Q: What does ML-r²SCAN and HSE06 give for Na2Cu2Ti4O11 [P-1]?
A: The αel is 27.4 Å³ per formula unit.

Q: What does ML-HSE06 give for monoclinic Au4K15Cs5F16 [Pc, monoclinic]?
A: The αel is 58.4 Å³ per formula unit.